1. Al (Fm$\bar{3}$m), Ag as a dilute alloying solute: ML-r2SCAN impurity solution energy relative to its pure element 0.21 eV
2. R-3m KPrS2(10-14) on F-43m SiGe(110): ML-r2SCAN+rVV10 with HSE06 band edges (remark: 4f levels left out) VBO (film relative to the substrate) -2.02 eV
3. Cd2GeSiP4 (I-4), interstitial H, in the growth that favours it most: ML-r2SCAN with HSE06 band edges (remark: further charges may be stable) midgap formation energy 1.58 eV
4. Sr$_{3}$ZrF$_{10}$ (Cmcm): ML-r2SCAN formation enthalpy -3.92 eV atom⁻¹
5. YAu on amorphous HfSiO4: ML-r2SCAN (remark: a learned potential made the glass) work of separation with slabs frozen at the interface geometry 2.14 J m⁻²
6. (31$\bar{3}$)-oriented Ti$_{6}$NiC$_{4}$ surface (C2/m): ML-r2SCAN vacuum work function 3.97 eV
7. NbIr$_{3}$/aluminum nitride (000$\bar{1}$): ML-r2SCAN interface energy 2.55 J m⁻²
8. amorphous W61Zr39: ML-r2SCAN (remark: a learned potential made the glass; the modulus is about 15% above a fully relaxed glass's) elastic modulus (E) 125 GPa
9. erbium monosilicide/SiGe(100): ML-r2SCAN with HSE06 band edges (remark: this method failed a lab check; 4f levels left out) n-type Schottky barrier 0.52 eV
10. titanium ditelluride/indium monoselenide monolayer contact: ML-r2SCAN+rVV10 unrelaxed interfacial cleavage energy 0.25 J m⁻²
11. Tm$_{2}$Ir$_{2}$In (P$\bar{1}$): ML-r2SCAN bulk modulus B 119 GPa
12. (110)-oriented Mg$_{2}$ZnS$_{3}$ surface (Cmc2$_{1}$): ML-r2SCAN+rVV10 ionization potential 6.78 eV
13. KTa$_{x}$Sb$_{1-x}$O$_{3}$ (x = 0.25)/potassium tantalate heterostructure, coherently strained to (001)-oriented KTa$_{0.75}$Sb$_{0.25}$O$_{3}$: an ML model of a dielectric-dependent hybrid + SOC (remark: this method failed a lab check) CBO (second layer relative to the first layer) 1.05 eV
14. In$_{0.125}$Al$_{0.1875}$Ga$_{0.6875}$As$_{0.5625}$P$_{0.4375}$/magnesium sulfide heterostructure, coherently strained to (110)-oriented GaAs: ML-HSE06 + SOC (remark: this method failed a lab check) VBO (first layer relative to the second layer) 2.40 eV
15. Bi₂Ag₃K₂Rb (C2): ML-r2SCAN and r2SCAN+rVV10 total (electronic + ionic) dielectric constant 13.3
16. AlTiTaO$_{6}$ (P2$_{1}$2$_{1}$2): ML-r2SCAN formation enthalpy -3.24 eV atom⁻¹
17. amorphous 82.4SiO$_{2}$-13.5Al$_{2}$O$_{3}$-4.1Ta$_{2}$O$_{5}$ (mol%): ML-HSE06 (remark: a learned potential made the glass) estimated energy gap including band tails 5.42 eV
18. AgZnTaO4 (Imma): ML-r2SCAN bulk modulus B 142 GPa
19. (113)-oriented Sr$_{2}$CoIrSi$_{2}$ surface (P$\bar{4}$m2): ML-r2SCAN+rVV10 γ$_{surf}$ 1.02 J m⁻²
20. ordered AlSb$_{0.5}$P$_{0.5}$ (I$\bar{4}$2d), Al monovacancy, growth conditions giving the lowest defect formation energy: ML-r2SCAN+rVV10 with HSE06 band edges (remark: further charges may be stable) midgap formation energy 3.13 eV
21. ordered Hf$_{0.5}$Zr$_{0.5}$Ag (Amm2): ML-r2SCAN bulk modulus B 117 GPa
22. amorphous Y oxynitride with 12% N: ML-r2SCAN (remark: a learned potential made the glass) static relative permittivity ε$_{r}$ 19.2
23. Ba$_{6}$PN$_{2}$F$_{3}$ (C2/m): ML-r2SCAN+rVV10 electron band mass 0.61 mₑ
24. (001)-oriented PtO$_{2}$ surface (Pbca): ML-r2SCAN+rVV10 ionization potential 6.92 eV
25. Na$_{2}$BaNiH$_{8}$ (P$\bar{3}$m1): ML-HSE06 estimated energy band gap 1.87 eV
26. CaGa$_{3}$NiPd (Pmn2$_{1}$): ML-r2SCAN formation enthalpy -0.57 eV atom⁻¹
27. amorphous In51Sn29Si20 oxide: ML-r2SCAN+rVV10 (remark: a learned potential made the glass) elastic modulus (E) 103 GPa
28. HfPt3O2 (Pmmm): ML-r2SCAN, from the Fermi surface average Drude plasma frequency 3.69 eV
29. BaPbCr2O5 (P1): ML-HSE06 estimated energy band gap 2.72 eV
30. Dy2CoSi4Ru (Amm2): ML-r2SCAN formation enthalpy -0.78 eV atom⁻¹
31. Cmcm ZrSi(010) on Fm-3m TiC(100): ML-r2SCAN+rVV10 (remark: this method failed a lab check) work of separation (WoS) 2.27 J m⁻²
32. Sr$_{2}$ScIr$_{3}$As$_{4}$ (P$\bar{4}$m2): ML-r2SCAN modulus of rigidity (G) 40.2 GPa